{"compound": "Pr15LuNb12In6Ni2", "space_group": "R-3, rhombohedral", "method": "ML-r2SCAN meta-GGA", "ΔHf [eV/atom]": -0.13}
{"compound": "Al4GeC4", "space_group": "Cm, monoclinic", "method": "ML-HSE06 hybrid DFT", "estimated energy band gap [eV]": 1.89}
{"compound": "interface of Ga0.125In0.875As with Al0.875Ga0.125As0.625Sb0.375 (substrate: In0.25Al0.75As(001))", "method": "ML-HSE06 + SOC", "remark": "this method failed a lab check", "conduction-band offset (Al0.875Ga0.125As0.625Sb0.375 minus In0.875Ga0.125As) [eV]": 0.96}
{"compound": "interface of In0.25Al0.75As0.4375P0.5625 with Mg0.875Hg0.125S (substrate: GaAs(110))", "method": "ML-HSE06 + SOC", "remark": "this method failed a lab check", "conduction-band offset (Hg0.125Mg0.875S minus In0.25Al0.75As0.4375P0.5625) [eV]": -0.20}
{"compound": "Au3Zn/CdSe(0001)", "method": "ML-r2SCAN meta-GGA", "interface energy per unit area [J/m^2]": 0.44}
{"compound": "amorphous 70.1SiO2-29.9B2O3 (mol%)", "method": "ML-r2SCAN+rVV10", "remark": "a learned potential made the glass", "mass density (ρ) [g cm⁻³]": 2.05}
{"compound": "Zr2Ga/ZnO(0001)", "method": "ML-r2SCAN with HSE06 band edges", "remark": "this method failed a lab check", "n-type barrier height [eV]": -0.45}
{"compound": "GaAs0.125P0.625Sb0.25/AlAs0.8125P0.1875 on GaAs(001)", "method": "ML-HSE06 + SOC", "remark": "this method failed a lab check", "valence-band offset (GaAs0.125P0.625Sb0.25 minus AlAs0.8125P0.1875) [eV]": 0.75}
{"compound": "glassy Y0.65La0.29Ba0.06O1.47", "method": "ML-r2SCAN+rVV10", "remark": "a learned potential made the glass", "ΔE_form [eV/atom]": -3.70}
{"compound": "amorphous Ti0.6Er0.4O1.8 on 4H-SiC", "method": "ML-r2SCAN with hybrid band edges", "remark": "a learned potential made the glass; this method failed a lab check; 4f levels left out", "conduction-band offset (Ti0.6Er0.4O1.8 minus 4H-SiC) [eV]": -0.27}
{"compound": "Tl2B4O7", "space_group": "P-1, triclinic", "method": "ML-r2SCANh", "static relative permittivity": 9.7}
{"compound": "Rb8Sr7CaBi8F48", "space_group": "Cm, monoclinic", "method": "ML-r2SCAN+U", "mh* [mₑ]": 6.3}
{"compound": "Cu2GaAlO4", "space_group": "P-3m1, trigonal", "method": "ML-r2SCAN+U", "shear modulus μ [GPa]": 74}
{"compound": "interface of AlP0.375As0.625 with In0.375Al0.625As0.125P0.875 (substrate: GaAs0.875P0.125(001))", "method": "ML-HSE06 + SOC", "remark": "this method failed a lab check", "conduction-band offset (In0.375Al0.625As0.125P0.875 minus AlAs0.625P0.375) [eV]": 0.12}
{"compound": "orthorhombic Sr2Ge(001)/pyrochlore La2Sn2O7(100)", "method": "ML-r2SCAN+rVV10 with HSE06 band edges", "valence-band offset (Sr2Ge minus La2Sn2O7) [eV]": 3.81}
{"compound": "Rb3Mg2H7", "space_group": "I4/mmm, tetragonal", "method": "ML-r2SCAN meta-GGA", "compression modulus [GPa]": 25.0}